Output of a DFT surrogate (not simulated directly):

orthorhombic Pd3S(110)/tetragonal BaTiO3(100) junction; ML-r²SCAN+rVV10 (remark: this method failed a lab check); work of separation 1.33 J/m²
tetragonal TaAs(103)/cubic BP(110) junction; ML-r²SCAN+rVV10 (remark: this method failed a lab check); work of separation 1.55 J/m²
P63/mmc Pm(0001) on P-3m1 MgAl2C2(0001); ML-r²SCAN+rVV10 (remark: this method failed a lab check); work of separation 1.75 J/m²
α-Ti3AlC2(0001)/orthorhombic Ca2SnO4(101) junction; ML-r²SCAN+rVV10 (remark: this method failed a lab check); work of separation 3.04 J/m²
P63/mcm Hf5Si3(10-10) on P-3m1 SrMg2As2(0001); ML-r²SCAN+rVV10 (remark: this method failed a lab check); work of separation 1.92 J/m²
ε-GaSe(0001)/trigonal SiO2(01-11) junction; ML-r²SCAN+rVV10 (remark: this method failed a lab check); work of separation 0.27 J/m²
bixbyite Gd2O3(110)/hexagonal NbN(10-10) junction; ML-r²SCAN+rVV10 (remark: this method failed a lab check); work of separation 1.40 J/m²
cubic LaMg(100)/defect chalcopyrite ZnAl2Te4(001) junction, lattice match 3; ML-r²SCAN+rVV10 (remark: this method failed a lab check); work of separation 2.03 J/m²
Cmcm ZrGe2(021) on Pnma Ru4Si3(010); ML-r²SCAN+rVV10 (remark: this method failed a lab check); work of separation 2.94 J/m²
tetragonal Ca4As2O(001)/rhombohedral LaAlO3(10-14) junction; ML-r²SCAN+rVV10 (remark: this method failed a lab check); work of separation 1.00 J/m²
rhombohedral RbErO2(0001)/tetragonal Bi2OS2(001) junction; ML-r²SCAN+rVV10 (remark: this method failed a lab check); work of separation 0.30 J/m²
t-ZrO2(001)/hexagonal BN(0001) junction; ML-r²SCAN+rVV10 (remark: this method failed a lab check); work of separation 0.30 J/m²
Fm-3m Cu(100) on Cmce Bi2TeO6(111); ML-r²SCAN+rVV10 (remark: this method failed a lab check); work of separation 1.57 J/m²
Pm-3m NbIr3(100) on Pm-3m FeCo(110); ML-r²SCAN+rVV10 (remark: this method failed a lab check); work of separation 5.44 J/m²
cubic CaTe(100)/cubic RbCl(100) junction; ML-r²SCAN+rVV10 (remark: this method failed a lab check); work of separation 0.36 J/m²
cubic SrMg(110)/monoclinic NiWO4(120) junction; ML-r²SCAN+rVV10 (remark: this method failed a lab check); work of separation 2.27 J/m²